ML-HSE06 with spin-orbit coupling predicts that SnTeSe in P3m1 has an estimated bandgap energy of 0.11 eV.
ML-r2SCAN gives the (20-1) face of Li3AlH2P2O9 in C2/m, monoclinic (from the bulk band edges) an ionisation energy of 7.33 eV.
ML-r2SCAN predicts that WMnAl2 in R-3m has a ΔHf of -0.10 eV per atom.
an ML model of a dielectric-dependent hybrid + spin-orbit coupling gives a PbZr0.5Ti0.5O3/Sr0.5Pb0.5ZrO3 heterostructure, coherently strained to (001)-oriented BaTiO3 (remark: this method failed a lab check) a hole barrier from PbZr0.5Ti0.5O3 into Sr0.5Pb0.5ZrO3 of 0.02 eV.
ML-r²SCAN+rVV10 gives the (10-1) face of Mn5Sb8 (manganese antimonide) in P-1, triclinic a WF of 4.55 eV.
ML-r²SCAN+rVV10 gives amorphous Ge10Ta71Se19 (remark: a learned potential made the glass) a Young's modulus of 125 GPa.
ML-r²SCAN+rVV10 predicts that F-43m BN(100) on P63/mmc Sr(0001) (remark: this method failed a lab check) has a work of interfacial separation of 2.52 J m-2.
ML-r²SCAN+rVV10 gives CaTiO3(001) with a Pt3Sn(111) overlayer (remark: this method failed a lab check) a work of separation (WoS) of 0.90 J m-2.
an ML model of the study of adsorption in HSE06+D4 (starting from r²SCAN's structures) gives the (101) face of intermetallic Mn21Bi19 in P1, triclinic a HSE06-D4 Ead of F of -1.25 eV.
ML-DD-RSH-CAM gives a substitutional H impurity at the O site (H_O) in KLi4NbO5 (potassium lithium niobium oxide) in P-1, triclinic (remark: further charges may be stable) an E(0/−1) - E_VBM of 5.92 eV.
ML-r²SCAN+rVV10 with HSE06 band edges gives I41/amd HfSiO4(110) on P21/c CaTiSiO5(100) a hole barrier from HfSiO4 into CaTiSiO5 of -0.02 eV.
ML-r²SCAN with HSE06 band edges predicts that the ScNi2Ga/AlSb(001) metal-semiconductor junction (remark: this method failed a lab check) has a Schottky barrier height for electrons of 0.69 eV.
ML-r2SCAN predicts that Mg3Fe14WO21 (magnesium iron tungsten oxide) in P321, trigonal has an optical dielectric constant calculated with r2SCAN of 6.04.
ML-r²SCAN+rVV10 predicts that NdGa2(0001)/GdVO4(110) (remark: this method failed a lab check) has a work of interfacial separation of 1.98 J m-2.
ML-r2SCAN predicts that the neutral S vacancy (V_S) in Ti2IrS6 (titanium iridium sulfide) in P42/mnm, tetragonal (S-rich) has a formation energy of 0.92 eV.
ML-r2SCAN gives Sr2In in I4/mcm an estimated bandgap energy of 0.00 eV.